Properties predicted by machine learning for materials that may not exist (not calculations).

ML-r2SCAN+rVV10 gives P6/mmm SrAg5(0001) on Fm-3m CaF2(111) a dipole-induced potential shift at the interface of 0.92 eV.

ML-r2SCAN+rVV10 predicts that the P4/mmm MnPd (001)/Cmc2_1 BaZnF4 (010) interface, lattice match 2 has a dipole-induced potential shift at the interface of 1.32 eV.

ML-r2SCAN+rVV10 predicts that P-3m1 CaI2(0001) on P-4m2 Si3Sn(110) [diamond structure (100)] has a dipole-induced potential shift at the interface of -0.31 eV.

ML-r2SCAN+rVV10 gives the Cmmm Nb5B6 (010)/P6_3/mmc LaSeF (0001) interface a dipole-induced potential shift at the interface of 0.64 eV.

ML-r2SCAN+rVV10 gives the P6_3mc CdS (10-10)/Pmn2_1 Ag3PSe4 (110) interface a dipole-induced potential shift at the interface of 0.29 eV.

ML-r2SCAN+rVV10 gives the Pm-3m YB6 (110)/Cmcm InI (010) interface a dipole-induced potential shift at the interface of 0.83 eV.

ML-r2SCAN+rVV10 predicts that the P-3c1 Mg4Ta2O9 (0001)/F-43m InP (111)B interface has a dipole-induced potential shift at the interface of -1.67 eV.

ML-r2SCAN+rVV10 gives the 4H SiC (11-20)/P2/c InNbO4 (110) interface a dipole-induced potential shift at the interface of 0.94 eV.

ML-r2SCAN+rVV10 gives the R-3 CaPdF6 (01-12)/P4_2/mnm SnO2 (100) interface a dipole-induced potential shift at the interface of -0.79 eV.

ML-r2SCAN+rVV10 gives P63mc InN(11-20) on F-43m InAs(110) a dipole-induced potential shift at the interface of -0.07 eV.

ML-r2SCAN+rVV10 predicts that the Im-3m Na (110)/Pm-3m CsAu (110) interface has a dipole-induced potential shift at the interface of 0.75 eV.

ML-r2SCAN+rVV10 gives Fm-3m CaTe(100) on P21/c Ag2SiS3(001) a dipole-induced potential shift at the interface of -0.58 eV.

ML-r2SCAN+rVV10 gives the F-43m ZnTe (110)/F-43m BP (110) interface a dipole-induced potential shift at the interface of -0.97 eV.

ML-r2SCAN+rVV10 gives Pna21 MgGeN2(010) on Fd-3m MgRh2O4(111) a dipole-induced potential shift at the interface of 1.63 eV.

ML-r2SCAN+rVV10 predicts that the P6_3/mmc Zn (0001)/I-42d ZnSnSb2 (101) interface has a dipole-induced potential shift at the interface of -0.12 eV.

ML-r2SCAN+rVV10 gives the P6_3/mmc RhTe (10-10)/R3m BaTiO3 (11-20) interface a dipole-induced potential shift at the interface of 0.01 eV.